Machine-learning estimates for materials that may not exist.

When AgScTe₂ (P4̄m2) is calculated with ML-r2SCAN+rVV10 (remark: without LO-TO splitting), the highest-frequency Γ mode without LO–TO splitting is 237 1/cm.

When the (110) surface of NWMo₂ (Fm3̄m) is calculated with an ML model of the study of adsorption in HSE06+D4 (starting from r2SCAN's structures), the S adsorption energy (HSE06+D4) is -3.22 eV.